According to ML-DFT (r2SCAN), amorphous zirconia with a crystalline Pd₃Ti overlayer, with 4.5 O/nm² at the interface (remark: a learned potential made the glass) has an unrelaxed W_sep of 4.0 J/m^2.

According to ML-DFT (r2SCAN), amorphous hafnium silicate with a Ba₃Nb overlayer (remark: a learned potential made the glass) has an unrelaxed W_sep of 2.6 J/m^2.